Zr2Pt2Bi in P4/mbm; ML-r2SCAN; bulk resistivity times mean free path along the axis where the product is largest: 24.3 ×10⁻¹⁶ Ω m²
amorphous Nb79W12Se9; ML-r2SCAN (remark: a learned potential made the glass); mean coordination number (MCN): 12.3